1. Ba2Zn(BO3)2 (C2/m): ML-r2SCAN mean longitudinal polar phonon 50 meV